Estimates for ideal, clean interfaces

I4/m Hf5Te4(100) on Pm-3m NdCd(110) / surrogate r2SCAN+rVV10 / W_sep 1.22 J/m^2
Pm-3m NdB6(111) deposited on P4/nmm PrOI(001) / surrogate r2SCAN+rVV10 (remark: this method failed a lab check: work of separation) / W_sep 0.29 J/m^2